Surrogate-model predictions

Calculations on a single Y atom replacing Sn with substitutional Nb on the Sn site as its nearest neighbour in rutile SnO2 with ML-predicted HSE06 (remark: shallow levels aren't counted) yield an energy of the +1/0 transition above the valence band top of 0.4 eV.
Calculations on a complex of Sb replacing an Al atom and an extra, interstitial O atom in alpha-Al2O3 (R-3c) with ML-HSE06 yield a binding energy at E_F = mid-gap of 2.22 eV.